Compound	Space group	Case	Functional	Ionization potential [eV]
K2LiNp2S6(100) surface	P-1	from the bulk band edges	ML-HSE06	4.96